formula, theory, ΦBn [eV]
RuAl(110)/lithiophosphate-structured Li3PO4(110) stack, ML-r2SCAN+rVV10 with HSE06 band edges, 4.46
AgMg(110)/TiO2(001) (anatase type) stack, ML-r2SCAN+rVV10 with HSE06 band edges, 0.04
Ir(001) on La2SiO5(−101) (X1 oxyorthosilicate structure), ML-r2SCAN+rVV10 with HSE06 band edges, 3.43
Re(0001) on Al2SiO5(101) (andalusite structure), ML-r2SCAN+rVV10 with HSE06 band edges, 2.83
Co(0001) on Sb2O3(100) (valentinite structure), ML-r2SCAN+rVV10 with HSE06 band edges, 1.16
TiN(001) on Na2O(110) (antifluorite structure), ML-r2SCAN+rVV10 with HSE06 band edges, -0.01
Nb(110)/rutile-structured MgF2(100) stack, ML-r2SCAN+rVV10 with HSE06 band edges, 2.48
CuAu(101)/berlinite-structured AlPO4(10−12) stack, ML-r2SCAN+rVV10 with HSE06 band edges, 3.19
Os(0001) on ZrO2(210) (polar orthorhombic hafnia structure), ML-r2SCAN+rVV10 with HSE06 band edges, 2.38
TiAl(101)/orthorhombic perovskite-structured NaTaO3(120) stack, ML-r2SCAN+rVV10 with HSE06 band edges, -0.10
Rh(111)/Al2O3(0001) (corundum type) stack, ML-r2SCAN+rVV10 with HSE06 band edges, 5.66
Al(111)/orthorhombic perovskite-structured LaScO3(100) stack, ML-r2SCAN+rVV10 with HSE06 band edges, 1.70
Zn(0001)/Al2O3(100) (β-gallia type) stack, ML-r2SCAN+rVV10 with HSE06 band edges, 2.68
CoAl(110) on BaO-ended BaTiO3(001) (cubic perovskite structure), ML-r2SCAN+rVV10 with HSE06 band edges, 1.60
Ga(010)/HfO2(001) (tetragonal zirconia type) stack, ML-r2SCAN+rVV10 with HSE06 band edges, 1.64
Al(001)/lithium niobate-structured LiTaO3(11−20) stack, ML-r2SCAN+rVV10 with HSE06 band edges, 0.74